Properties predicted by machine learning for known or invented materials (not simulated directly).

With ML-r2SCAN, we obtain for the lithium strontium neptunium fluoride Li2SrNpF8 (C2, monoclinic) a spacing between the uppermost valence band and the next one of like spin of 0.021 eV.
With ML-r2SCAN, we obtain for CoPdBe intermetallic (I4mm, tetragonal) an ε″ (interband, 5 eV) of 6.29.
Calculations on the francium manganese lead chloride Fr2Mn3PbCl10 (I4/mmm, tetragonal) with ML-r2SCAN+rVV10 shifted to the HSE06 gap yield a long-wavelength limit of the optical refractive index n∞ of 1.84.
Calculations on Ca2MgSbAs (Cmc2_1, orthorhombic) with ML-r2SCAN+rVV10 shifted to the HSE06 gap yield an estimated E_onset − Eg of 0.547 eV.